Predictions of a model fitted to DFT for known or invented materials:

ML-r2SCANh run on cubic MgZn7Se8 [F-43m] finished: ε(0) = 9